Machine-learning estimates for possibly hypothetical materials (not simulated directly).

ML-r²SCAN+rVV10 run on 1L-MoSSe (S side down) on a PdTe2 electrode finished: unrelaxed work of separation W_sep = 0.29 J/m^2
ML-r²SCAN+rVV10 run on C20H17N3O3 in I-42m, #121 finished: bulk modulus B_0 = 13.0 GPa
ML-r²SCAN run on Rh2IrIn in Pmmn finished: heat of formation = -0.15 eV atom⁻¹
ML-r²SCAN run on K2Er2Ge2PAu3 in F-43m, #216 finished: optical permittivity ε_opt = 17.7
ML-r²SCAN run on Ti2Ni3As4 in P-3m1, (01-12) surface finished: E_surf = 0.89 J/m^2
ML-r²SCAN with HSE06 band edges run on TaPd3/SiGe(100) stack (remark: this method failed a lab check) finished: E_c − E_F at the interface = 0.70 eV
ML-r²SCAN+rVV10 run on Ag2GaSiTe4 in I-4, temperature: 300 finished: average LTC at 300 K excluding isotope scattering, from r2SCAN Boltzmann transport calculations = 0.89 W/m·K
ML-HSE06+SOC run on In0.1875Al0.125Ga0.6875As0.625P0.375/In0.375Ga0.625P heterojunction, strained to GaAs (110) (remark: this method failed a lab check) finished: barrier height for electrons going from In0.1875Al0.125Ga0.6875As0.625P0.375 to In0.375Ga0.625P = 0.05 eV